# Properties predicted by machine learning for possibly hypothetical materials (not first-principles results)

an ML model of a dielectric-dependent hybrid+SOC predicts that PbZrO3/BaxSr1−xZrO3 (x = 0.5) on a (001) BiGa0.75In0.25O3 substrate (remark: this method failed a lab check) has a CBO (Ba0.5Sr0.5ZrO3 relative to PbZrO3) of 0.9 eV.
an ML model of a dielectric-dependent hybrid+SOC predicts that β-Al0.5In0.5GaO3/β-Al0.5In0.25Ga1.25O3 on β-In0.25Ga1.75O3(001) (remark: this method failed a lab check) has a CBO (β-Al0.5In0.25Ga1.25O3 relative to β-Al0.5In0.5GaO3) of 0.2 eV.
an ML model of a dielectric-dependent hybrid+SOC predicts that SrxPb1−xTiO3 (x = 0.5)/PbHfxTi1−xO3 (x = 0.5) on a (001) K0.5Na0.5Nb0.5Sb0.5O3 substrate (remark: this method failed a lab check) has a CBO (PbHf0.5Ti0.5O3 relative to Sr0.5Pb0.5TiO3) of 0.5 eV.
an ML model of a dielectric-dependent hybrid+SOC predicts that β-Al0.25In0.5Ga1.25O3/β-(InxGa1−x)2O3 (x = 0.125) on a (010) β-Al1.5In0.25Ga0.25O3 substrate (remark: this method failed a lab check) has a CBO (β-In0.25Ga1.75O3 relative to β-Al0.25In0.5Ga1.25O3) of 0.1 eV.